Surrogate-model predictions

surrogate r²SCAN+rVV10 gives hexagonal NiSb(10$\bar{1}$1)/tetragonal NbRu(111) a W$_{sep}$ of 3.75 J/m^2. surrogate r²SCAN+rVV10 gives cubic ThTe(100)/tetragonal Ga$_2$AsP(112) [zincblende (110)] (remark: this method failed a lab check: work of separation) a W$_{sep}$ of 2.57 J/m^2. surrogate r²SCAN+rVV10 predicts that cubic NiSi$_2$(111)/rhombohedral PtTe(0001) has a W$_{sep}$ of 1.07 J/m^2. surrogate r²SCAN+rVV10 predicts that tetragonal Nb$_3$Si$_2$(100)/tetragonal Mo$_5$Si$_3$(100) has a W$_{sep}$ of 4.31 J/m^2. surrogate r²SCAN+rVV10 gives cubic Pt(100)/cubic K(110) a W$_{sep}$ of 1.75 J/m^2. surrogate r²SCAN+rVV10 gives a film of CrB-type NiB(010) on rhombohedral RbLaS2(10-14) (remark: this method failed a lab check: work of separation) a W$_{sep}$ of 0.79 J/m^2. surrogate r²SCAN+rVV10 predicts that hexagonal Er(0001)/tetragonal Y$_2$BiO$_2$(103) has a W$_{sep}$ of 2.06 J/m^2. surrogate r²SCAN+rVV10 gives hexagonal Ru(0001)/hexagonal CdS(11$\bar{2}$0) (remark: this method failed a lab check: work of separation) a W$_{sep}$ of 1.99 J/m^2. surrogate r²SCAN+rVV10 predicts that hexagonal Na$_3$As(10$\bar{1}$0)/cubic C(110) has a W$_{sep}$ of 0.89 J/m^2. surrogate r²SCAN+rVV10 gives Ti-terminated Ti$_2$AlC(0001) with a Co(0001) overlayer (remark: this method has passed no lab check, and failed one on pairs that react) a W$_{sep}$ of 4.83 J/m^2. surrogate r²SCAN+rVV10 gives P63/mcm Ti5Si3(0001) on Im-3m Mo(100) a W$_{sep}$ of 4.33 J/m^2. surrogate r²SCAN+rVV10 predicts that cubic NdHg(100)/orthorhombic YSi(111) has a W$_{sep}$ of 1.9 J/m^2.